# A fitted model's guesses for real and hypothetical materials

Q: What does ML-r2SCAN meta-GGA give for CsK2Pm3O6 (P21/m)?
A: The energy distance from the lowest conduction band to the next is 0.3 eV.

Task: estimate the ML-r2SCAN meta-GGA result for Al2GeS4 (Cccm).
Answer: energy distance from the lowest conduction band to the next 0.1 eV

Task: estimate the ML-r2SCAN+rVV10 result for Ga3AsS3 (P2221).
Answer: energy distance from the lowest conduction band to the next 0.4 eV

Q: What does ML-r2SCAN meta-GGA give for orthorhombic NaPaTeO6 (Imma, no. 74)?
A: The energy distance from the lowest conduction band to the next is 0.5 eV.

Q: What does ML-r2SCAN+rVV10 give for trigonal Cs3FrTl2H6 (P-3m1, no. 164)?
A: The energy distance from the lowest conduction band to the next is 0.8 eV.

Task: estimate the ML-r2SCAN meta-GGA result for monoclinic SrZr4Sb2O13 (C2/m, no. 12).
Answer: energy distance from the lowest conduction band to the next 0.4 eV

Task: estimate the ML-r2SCAN+rVV10 result for triclinic Si26H42N4 (P-1, no. 2).
Answer: energy distance from the lowest conduction band to the next 0.2 eV

Q: What does ML-r2SCAN+rVV10 give for CaMgTeSe (P63mc)?
A: The energy distance from the lowest conduction band to the next is 0.2 eV.

Task: estimate the ML-r2SCAN meta-GGA result for Rb2LaYSe4 (P2/m).
Answer: energy distance from the lowest conduction band to the next 0.1 eV

Q: What does ML-r2SCAN meta-GGA give for rhombohedral FeAl31O48 (R3, no. 146)?
A: The energy distance from the lowest conduction band to the next is 0.1 eV.

Q: What does ML-r2SCAN meta-GGA give for monoclinic Nb4Rh5Sn5 (Cc, no. 9)?
A: The energy distance from the lowest conduction band to the next is 0.1 eV.

Task: estimate the ML-r2SCAN meta-GGA result for PbSnF4 (I41/acd).
Answer: energy distance from the lowest conduction band to the next 0.3 eV

Task: estimate the ML-r2SCAN+rVV10 result for monoclinic BaYAgO3 (C2/m, no. 12).
Answer: energy distance from the lowest conduction band to the next 0.8 eV

Q: What does ML-r2SCAN+rVV10 give for monoclinic C4H5LuN2O7S (P21/c, no. 14)?
A: The energy distance from the lowest conduction band to the next is 0.0 eV.

Task: estimate the ML-r2SCAN+rVV10 result for monoclinic C5H8AgBrN2 (C2/c, no. 15).
Answer: energy distance from the lowest conduction band to the next 0.0 eV

Task: estimate the ML-r2SCAN+rVV10 result for monoclinic Ac2ReNiAsO10 (Cm, no. 8).
Answer: energy distance from the lowest conduction band to the next 0.4 eV

Task: estimate the ML-r2SCAN meta-GGA result for LaSiP3 (P21/c).
Answer: energy distance from the lowest conduction band to the next 0.1 eV

Q: What does ML-r2SCAN+rVV10 give for orthorhombic Cs2KAlAs2 (Ibam, no. 72)?
A: The energy distance from the lowest conduction band to the next is 0.4 eV.

Task: estimate the ML-r2SCAN meta-GGA result for orthorhombic ThBrF3 (Pnma, no. 62).
Answer: energy distance from the lowest conduction band to the next 0.0 eV

Q: What does ML-r2SCAN meta-GGA give for trigonal Zn5Si3Te3MoO23 (P-31c, no. 163)?
A: The energy distance from the lowest conduction band to the next is 0.1 eV.

Task: estimate the ML-r2SCAN meta-GGA result for tetragonal K6Na3Cd2SbO15 (P-4m2, no. 115).
Answer: energy distance from the lowest conduction band to the next 0.5 eV

Q: What does ML-r2SCAN+rVV10 give for monoclinic SrNaInTe3 (P21/m, no. 11)?
A: The energy distance from the lowest conduction band to the next is 0.4 eV.

Q: What does ML-r2SCAN+rVV10 give for C8H15FN6O4Se (P-1)?
A: The energy distance from the lowest conduction band to the next is 0.1 eV.

Task: estimate the ML-r2SCAN+rVV10 result for triclinic C11H15NO (P-1, no. 2).
Answer: energy distance from the lowest conduction band to the next 0.1 eV

Q: What does ML-r2SCAN+rVV10 give for SrLaSnAsSe6 (Pc)?
A: The energy distance from the lowest conduction band to the next is 0.1 eV.

Q: What does ML-r2SCAN meta-GGA give for Sr2Sb2O7 (P-1)?
A: The energy distance from the lowest conduction band to the next is 1.6 eV.

Q: What does ML-r2SCAN meta-GGA give for Sc3Al5O12 (Ia-3d)?
A: The energy distance from the lowest conduction band to the next is 0.1 eV.

Task: estimate the ML-r2SCAN meta-GGA result for orthorhombic AlO(OH) (Pca21, no. 29).
Answer: energy distance from the lowest conduction band to the next 2.6 eV

Q: What does ML-r2SCAN meta-GGA give for tetragonal ordered Ba4Hf2.25Zr0.75O10 (I4/mmm, no. 139)?
A: The energy distance from the lowest conduction band to the next is 0.0 eV.

Task: estimate the ML-r2SCAN meta-GGA result for monoclinic Na5Li10Tc3O18 (C2/m, no. 12).
Answer: energy distance from the lowest conduction band to the next 0.0 eV

Q: What does ML-r2SCAN meta-GGA give for orthorhombic Tm2UO6 (Immm, no. 71)?
A: The energy distance from the lowest conduction band to the next is 0.2 eV.

Task: estimate the ML-r2SCAN meta-GGA result for orthorhombic SrSc2S4 (Cmcm, no. 63).
Answer: energy distance from the lowest conduction band to the next 0.1 eV